amorphous SiO2–IrMo interface by ML-r2SCAN (remark: a learned potential made the glass) => work of adhesion W_ad for rigid separation 1.39 J m-2
Be5Bi2 [C2/m], (101) surface by ML-r2SCAN => E_surf 0.33 J m-2
amorphous SiO2/HfO2 with a mixed-oxide dipole layer (75% Ga, 25% Zr) by ML-r2SCAN (remark: a learned potential made the glass; this method failed a lab check; the HfO2 is largely crystalline) => threshold voltage shift 0.078 V
InSbO2Se [Pnma] by ML-HSE06+D3 => predicted E_g 1.90 eV
La3Ag2Ga7 [R-3m], (10-11) surface by ML-r2SCAN => work function 3.22 eV
(213)-oriented AuGe4Te5 surface [I4/mmm] by ML-RPBE => RPBE-calculated adsorption energy E_ads for OH 0.40 eV
face-centered cubic palladium, dilute Ru solute by ML-r2SCAN => heat of solution with respect to the pure elemental solute 0.49 eV
Ag2CdP2S6 [C2/c] by ML-r²SCAN and r²SCAN+rVV10 => clamped-ion dielectric permittivity ε(∞) 6.09